Rough figures, taken from calculations and perturbed at random

We ran approximate HSE06 on S on O's site next to interstitial Li in α-quartz SiO2 (remark: S_O–Li_i(+1) is lower with its parts further apart; S_O(+2) may not be converged; the host may rearrange around S_O(+2)) and found that its binding energy with the Fermi level at the valence band's top is -2.05 eV. We ran approximate HSE06 on the B_Si-C_Si complex in 4H-SiC and found that its binding energy (positive if they attract) (between neutral defects) is 0.88 eV. When the nearest-neighbour pair of one Ga atom in place of a host Hf atom and Ga on the Hf sublattice in HfZrO4 (Pc) (an ordered alloy) is calculated with approximate HSE06, the fixed-charge binding energy (q = -2) is 0.22 eV. We ran approximate HSE06 on a nearest-neighbor pair of a H_i interstitial and a vacancy on the aluminum site in θ-Al2O3 (C2/m) and found that its binding energy (positive if they attract) (v_Al(0) + H_i(+1) → v_Al–H_i(+1)) is 0.61 eV. We ran approximate HSE06 on S occupying one O site and one Sc atom in place of a host Hf atom side by side in monoclinic HfO2 (P21/c) (remark: S_O–Sc_Hf(+5) may not be converged; the host may rearrange around S_O(+6); S_O(+6) may not be converged; a level of S_O–Sc_Hf may be missing) and found that its fixed-charge binding energy (q = +5) is 2.43 eV. We ran approximate HSE06 on Ga on Al's site next to interstitial N in wurtzite AlN (P63mc) and found that its defect-pair binding energy for Ga_Al(0) + N_i(0) → Ga_Al–N_i(0) is -0.54 eV. We ran approximate HSE06 on an Al atom occupying a Zn site paired with Al on the Zn site in zinc-blende ZnSe and found that its neutral-state association energy is -0.53 eV. We ran approximate HSE06 on the first-neighbour pair formed by Fe at an interstitial site and Al substituting for Si in silicon and found that its binding energy (positive if they attract) (Fermi level at the conduction band's bottom) is 0.12 eV. When the first-neighbour pair formed by an extra O atom between lattice sites and substitutional Nb on the Zr site in m-ZrO2 is calculated with approximate HSE06, the binding energy (Fermi level at mid-gap) is 0.21 eV. When Zr replacing an Y atom next to a H atom at an interstitial site in bixbyite Y2O3 is calculated with approximate HSE06, the binding energy of the 0 complex is 0.19 eV. We ran approximate HSE06 on Li on Zn's site next to N on O's site in crystalline InGaZnO4, with Ga and Zn ordered in rows and found that its charge-conserving binding energy for Li_Zn(-1) + N_O(0) → Li_Zn–N_O(-1) is 0.47 eV. We ran approximate HSE06 on a complex of Mn in place of one Ga atom and a vacancy on the Ga site in wurtzite GaN and found that its reaction energy gain for Mn_Ga(+1) + v_Ga(+1) → Mn_Ga–v_Ga(+2) is 0.74 eV. When Mo on In's site next to interstitial O in bixbyite In2O3 (Ia-3) is calculated with approximate HSE06, the charge-conserving binding energy for Mo_In(+1) + O_i(0) + e⁻ → Mo_In–O_i(0) is 2.34 eV. We ran approximate HSE06 on the first-neighbour pair formed by substitutional Hf on the Ge site and a single H interstitial in alpha-quartz GeO2 (P3121) and found that its binding energy of the neutral pair is -0.26 eV.